# Values estimated by a neural network

Within ML-HSE06 + spin-orbit coupling, an Al0.5Ga0.5As0.6875Sb0.3125/Al0.4375In0.5625P heterostructure (substrate: In0.2Ga0.8As(001)) (remark: this method failed a lab check) is found to have a hole barrier from the first layer into the second of 0.87 eV.